Neural-network predictions for possibly hypothetical materials

Ti3Be gate electrode on a-Al2O3, interfacial oxygen 2 nm⁻² by ML-r²SCAN (remark: a learned potential made the glass) -> unrelaxed interfacial separation energy per unit area 3.45 J/m²
crystalline Ti3MoN4 on amorphous ZrO2 with 4.5 O/nm² between them by ML-r²SCAN (remark: a learned potential made the glass) -> unrelaxed interfacial separation energy per unit area 4.68 J/m²
LaTl gate electrode on a-HfSiO4 by ML-r²SCAN (remark: a learned potential made the glass) -> unrelaxed interfacial separation energy per unit area 2.02 J/m²
Bi3Sc gate electrode on a-Al2O3 by ML-r²SCAN (remark: a learned potential made the glass) -> unrelaxed interfacial separation energy per unit area 0.99 J/m²
IrSb gate electrode on a-HfO2 by ML-r²SCAN (remark: a learned potential made the glass) -> unrelaxed interfacial separation energy per unit area 0.16 J/m²
Bi3Mn gate electrode on a-Al2O3 by ML-r²SCAN (remark: a learned potential made the glass) -> unrelaxed interfacial separation energy per unit area 0.16 J/m²
Ba3V gate electrode on a-ZrO2 by ML-r²SCAN (remark: a learned potential made the glass) -> unrelaxed interfacial separation energy per unit area 3.06 J/m²
FePd gate electrode on a-HfSiO4 by ML-r²SCAN (remark: a learned potential made the glass) -> unrelaxed interfacial separation energy per unit area 0.78 J/m²